Crystal	Space group	System	Theory	Remark	Result
Nb₂Ru₅Si	Pbam	-	ML-r2SCAN meta-GGA	-	intrinsic resistivity at 300 K 46.0 μΩ cm
LiNiP3O9	R3	-	ML-r²SCAN+U	-	hole effective mass 13.9 m₀
nickel monoaluminide (110)/Ag₂GeS₃(010) interface	-	-	ML-r²SCAN+rVV10 with HSE06 band edges	this method failed a lab check	n-type Schottky barrier 0.50 eV
zirconium(0001) on Hf-terminated strontium hafnate (010) (orthorhombic perovskite type)	-	-	ML-r²SCAN+rVV10 with HSE06 band edges	-	n-type Schottky barrier 1.47 eV
Li7NbCr6O24	Amm2	(131) surface	an ML model of the study of adsorption in HSE06 (starting from r²SCAN's structures)	-	OH adsorption energy (HSE06) 2.09 eV
amorphous Co78P14B8	-	-	ML-r2SCAN meta-GGA	a learned potential made the glass	density (d) 8.14 g/cm³
vanadium ditelluride/single-layer tungsten disulfide junction	-	-	ML-r²SCAN+rVV10 with HSE06 band edges	this method failed a lab check	n-type Schottky barrier 1.06 eV
iridium containing dissolved potassium at 500 kelvin	-	-	ML-r2SCAN meta-GGA	-	ΔG_seg (bulk → GB) -2.13 eV
vanadium(110)/bismuth oxychloride (001) interface	-	-	ML-r²SCAN+rVV10 with HSE06 band edges	this method failed a lab check	n-type Schottky barrier -0.22 eV
film of niobium trialuminide on zinc selenide (001)	-	-	ML-r²SCAN with HSE06 band edges	this method failed a lab check	n-type Schottky barrier 0.67 eV
β-Ga₁.₅In₀.₅O₃/β-AlGa₀.₅In₀.₅O₃ interface on β-Al₀.₅In₀.₅GaO₃(010)	-	-	an ML model of a dielectric-dependent hybrid + spin-orbit coupling	this method failed a lab check	band offset VBM(first layer) − VBM(second layer) 0.09 eV
BaPt₂As₂	C2/m	-	ML-r2SCAN meta-GGA	-	ħω_p 3.77 eV